Estimated by a model fitted to DFT

{"formula": "L12 ThRh3(110)/monoclinic Ba2ZnO3(010)", "xc": "estimated r²SCAN+rVV10", "remark": "this method failed a lab check: work of separation", "work of separation W_sep [J/m^2]": 1.3}